Surrogate-model predictions for possibly hypothetical materials (not calculations).

1. HfCs2Te2Se (space group C2/m, No. 12), cesium vacancy defect (VCs): ML-HSE06 (remark: further charges may be stable) (-/0) acceptor level below the conduction band 1.87 eV
2. AgCaP (space group P4/nmm, No. 129), calcium vacancy defect (VCa): ML-HSE06 (remark: further charges may be stable) (-/0) acceptor level below the conduction band 0.59 eV
3. Al2Te3 (space group Imm2, No. 44), antisite tellurium on the aluminum sublattice (TeAl): ML-r2SCAN+rVV10 with HSE06 band edges (remark: further charges may be stable) (-/0) acceptor level below the conduction band 1.25 eV
4. W2InCuO8 (space group C2/c, No. 15), substitutional nitrogen impurity at the oxygen site (NO): ML-HSE06 (remark: further charges may be stable) (-/0) acceptor level below the conduction band 1.43 eV
5. FrHoCdTe3 (space group Cmcm), Ca on Ho's site: ML-r2SCAN+rVV10 with HSE06 band edges (remark: further charges may be stable; 4f levels left out) (-/0) acceptor level below the conduction band 2.08 eV
6. GaAsO4 (space group P3121, No. 152), substitutional iron impurity at the gallium site (FeGa): ML-HSE06 (remark: further charges may be stable) (-/0) acceptor level below the conduction band 1.08 eV
7. ZnMg3Se4 (space group P-43m, No. 215), substitutional cobalt impurity at the magnesium site (CoMg): ML-DD-RSH-CAM (remark: further charges may be stable) (-/0) acceptor level below the conduction band 0.40 eV
8. Sn2Be2As3P (space group C2, No. 5), substitutional cobalt impurity at the tin site (CoSn): ML-HSE06 (remark: further charges may be stable) (-/0) acceptor level below the conduction band 1.03 eV
9. PdS3 (space group P31m, No. 157), substitutional nitrogen impurity at the sulfur site (NS): ML-r2SCAN+rVV10 with HSE06 band edges (remark: further charges may be stable) (-/0) acceptor level below the conduction band 0.61 eV
10. ZnCdTe2 (space group Cm, No. 8), substitutional nitrogen impurity at the tellurium site (NTe): ML-r2SCAN+rVV10 with HSE06 band edges (remark: further charges may be stable) (-/0) acceptor level below the conduction band 1.79 eV
11. Bi2Se3 (space group Pnma, No. 62), substitutional lead impurity at the bismuth site (PbBi): ML-r2SCAN+rVV10 with HSE06 band edges (remark: further charges may be stable) (-/0) acceptor level below the conduction band 1.33 eV
12. PdBaTeO6 (space group P312, No. 149), substitutional chlorine impurity at the oxygen site (ClO): ML-HSE06 (remark: further charges may be stable) (-/0) acceptor level below the conduction band 0.41 eV